# Properties predicted by machine learning for known or invented materials (not simulated directly)

| formula | space group | functional | result |
|---|---|---|---|
| Y2Ni2B2CN | P4mm, no. 99 | ML-r²SCAN | C33 328 GPa |
| CdSrCa2S4 (cadmium strontium calcium sulfide) | Cm, no. 8 | ML-HSE | optical polarizability 25.9 Å³ per formula unit |
| P-62m CaP(10-10) on P-4m2 HgCdTe2(100) [zincblende (110)] | - | ML-r2SCAN+rVV10 with HSE06 band edges | conduction band lineup (CaP measured from HgCdTe2) 0.93 eV |
| Hf-Ti-Au compound HfTi3Au2 | Cmcm, no. 63 | ML-r²SCAN | DOS(E_F) 0.587 per eV per atom |